According to ML-r2SCAN and r2SCAN+rVV10, Ca4OCl6 (P63mc) has an electronic contribution to the dielectric constant of 3.13.
According to ML-r2SCANh, Ca6Ta2VSb3O18 (C2) has an electronic contribution to the dielectric constant of 4.26.